Estimates from a network trained on simulations for real and hypothetical materials (not calculations).

Formula	Space group	Functional	Intrinsic resistivity at 300 K [micro-ohm cm]
YInCuSnPt4	#1	ML-r2SCAN	22.5
Zr5Mo3B	P63/mcm	ML-PBEsol + SOC	132
scandium titanium iridium oxide (ScTiIrO6)	#163	ML-r2SCAN	108
Ta-Cu compound TaCu3	#221	ML-PBEsol + SOC	19.0
Tb-Pd-Mg compound Tb2Pd2Mg	#127	ML-r2SCAN	35.1
potassium beryllium manganese selenide (KBeMnSe3)	#63	ML-r2SCAN	95
Ir-Cu compound IrCu3	#129	ML-PBEsol + SOC	7.3
SrMg2Ga6	Immm	ML-r2SCAN	24.9
lanthanum bismuth selenide (La8BiSe7)	#71	ML-r2SCAN	34.1
yttrium aluminum technetium nitride (YAl4Tc3N6)	#156	ML-PBEsol	40.5
YGa	Pm-3m	ML-r2SCAN	32.4
Ni-Ir-Sn compound NiIrSn2	#164	ML-PBEsol	8.4
BaMn2Ge2	I4/mmm	ML-PBEsol	108
NaPd5As3	Cmcm	ML-r2SCAN	75
SmMn2Ge2	I4	ML-PBEsol	162
yttrium magnesium sulfide (Y5MgS6)	#12	ML-PBEsol + SOC	40.0